Machine-learning estimates for real and hypothetical materials:

| compound | symmetry | system | theory | remark | result |
|---|---|---|---|---|---|
| ordered LiTa<sub>0.5</sub>Nb<sub>0.5</sub>O<sub>3</sub> | No. 146 | P substituting for O, growth conditions giving the lowest defect formation energy | ML-r²SCAN with HSE06 band edges | further charges may be stable | defect formation energy at mid-gap 1.78 eV |
| NaZn<sub>2</sub>AlSe<sub>4</sub> | No. 121 | neutral Zn vacancy, Zn-rich growth conditions | ML-DFT-r2SCAN | - | energy of formation 3.47 eV |
| YZrPt2 | P21/m | Pt and Y on each other's sites, charge: 0 | ML-DFT-r2SCAN | - | E<sub>f</sub> (close antisite pair) 3.99 eV |
| ordered MgTe<sub>0.75</sub>Se<sub>0.25</sub> | No. 121 | - | ML-DFT-HSE06 | - | estimated VBM–CBM gap 3.18 eV |
| monolayer MoSSe (S side down) contacted by HfSiS | - | - | ML-r²SCAN+rVV10 with HSE06 band edges | this method failed a lab check | electron injection barrier 0.48 eV |
| strontium sulfide | No. 225 | Ho substituting for Sr | ML-r²SCAN+rVV10 with HSE06 band edges | further charges may be stable; 4f levels left out | (+1/0) defect level above the top of the valence band 3.43 eV |
| magnesium titanate | No. 148 | - | ML-r²SCAN, averaged at 300 K, over all directions | - | ⟨m<sub>h</sub>*⟩ 3.5 mₑ |
| RbBaBi | F-43m | - | ML-DFT-r2SCAN | - | ε<sub>elec</sub> from r2SCAN 6.55 |
| SrGe<sub>2</sub>Si | No. 194 | - | ML-DFT-r2SCAN | - | formation energy from the elements -0.26 eV atom⁻¹ |
| BP<sub>4</sub>O<sub>7</sub>N<sub>3</sub> (31-1) surface | No. 9 | - | ML-DFT-r2SCAN | - | IP 7.39 eV |
| Cu2CdGeSe2S2 | C2 | Al on Ge's site | ML-r²SCAN with HSE06 band edges | further charges may be stable | (0/-1) defect level above the top of the valence band 0.04 eV |
| Li(110)/TiO<sub>2</sub>(101) (rutile structure) interface | - | - | ML-r²SCAN+rVV10 | this method failed a lab check | work of separation 2.05 J m⁻² |